Learned estimates of DFT results.

ML-r2SCAN+rVV10 gives melt-quenched amorphous Se40Te32Ge28 (remark: a learned potential made the glass) a density of 4.74 g/cm³.

ML-HSE06 predicts that the (10-14) surface plane of nickel(II) carbonate (NiCO3) (R-3, No. 148) (from the bulk band edges) has an ionization potential of 8.27 eV.

ML-HSE06 predicts that SrSnSiPN5 (P2_12_12_1, No. 19) has a predicted band gap of 3.57 eV.

ML-r2SCAN+rVV10 predicts that Rb2LiNp3S8 (P1) has a predicted band gap of 0.50 eV.

ML-r2SCAN gives the (01-12) surface plane of palmierite-type barium orthovanadate a surface energy of 0.67 J/m².

ML-r2SCAN with HSE06 band edges gives a Ho-on-Mn substitution in MnV4S3O16 (P-31m, No. 162) (remark: further charges may be stable; 4f levels left out) a transition level above valence band (+1/0) of 2.01 eV.

ML-r2SCAN+rVV10 gives WSSe monolayer (Se side down) contacted by TaN(110) a unrelaxed work of separation of 1.15 J/m².

ML-r2SCAN gives the Cu3Sr/a-Al2O3 interface (remark: a learned potential made the glass) a unrelaxed work of separation of 1.85 J/m².

ML-r2SCAN predicts that an isolated Al solute atom in tantalum metal (Ta) (P6_3/mmc, No. 194) has a heat of solution from its element of -0.62 eV.

ML-r2SCAN+rVV10 predicts that a film of I4/mcm W5Si3(100) on I4/mmm Sr4As2O(001) (remark: this method failed a lab check) has a work of separation of 1.52 J/m².

ML-r2SCAN+rVV10 predicts that the (321) surface of Ba2ZrS4 (I4/m) (from the bulk band edges) has an ionization potential of 5.03 eV.

ML-r2SCAN with HSE06 band edges predicts that C on O's site in Ca2Hf7O16 (R-3) (in the growth that favours it most) (remark: further charges may be stable) has a formation energy with Fermi level in mid gap of 3.31 eV.